These calculated values have been blurred a little, so none is exact.

Approximate HSE06 segregation energy from bulk Ge for Bi_Ge or Bi_Si at the Ge/Si(111) interface (1.95×10¹⁴ atoms/cm²): about -0.1 eV.
We consider Al₀.₂₅Ga₀.₇₅N on GaN(0001) with Cu incorporated interstitially at the interface (2.85×10¹⁴ atoms/cm²), for which the approximate HSE06 dopant energy at the interface relative to that in bulk GaN is about -0.05 eV.
According to approximate HSE06, the dopant energy at the interface relative to that in bulk InP for the Se-on-As or Se-on-P substitutional defect at the interface of In₀.₅Ga₀.₅As on (001) InP (1.43×10¹⁴ atoms/cm²) equals about -0.03 eV.
System: substitutional P on the As site at the AlAs/GaAs(001) interface (1.56×10¹⁴ atoms/cm²); functional: approximate HSE06; dopant energy at the interface relative to that in bulk GaAs: -0.1 eV.
As for Na as an interstitial at the interface of Ge on Si(110) (1.59×10¹⁴ per cm²), the segregation energy from bulk Si with approximate r²SCAN comes out at about -0.3 eV.
Modelling selenium substituted for germanium or silicon at the interface of Si₀.₅Ge₀.₅ grown on Si(001) (0.84×10¹⁴ atoms/cm²) (remark: the alloy is an ordered stand-in) with approximate r²SCAN, one finds that the dopant energy at the interface relative to that in bulk Si₀.₅Ge₀.₅ is about -0.02 eV.
Turning to the Sb-on-As or Sb-on-P substitutional defect at the interface of In₀.₅Ga₀.₅As on (001) InP (1.43×10¹⁴ atoms/cm²), the approximate HSE06 dopant energy at the interface relative to that in bulk InP amounts to about -0.1 eV.
The predicted dopant energy at the interface relative to that in bulk AlAs for the Cd-on-Al or Cd-on-Ga substitutional defect at the interface of AlAs on (001) GaAs (1.56×10¹⁴ atoms/cm²), using approximate r²SCAN, is about 0.0 eV.
In the approximate HSE06 description of O_i at the Si₀.₇₅Ge₀.₂₅/Si(001) heterointerface (1.69×10¹⁴ atoms/cm²) (remark: the alloy is an ordered stand-in; a nearly equal site gives another shift), the segregation energy from bulk Si is 0.01 eV.
Q: What is the approximate r²SCAN dopant energy at the interface relative to that in bulk Si₀.₂₅Ge₀.₇₅ for S in place of Ge or Si at the interface of Ge on Si0.25Ge0.75(001) (1.59×10¹⁴ per cm²) (remark: the alloy is an ordered stand-in)? A: 0.01 eV.
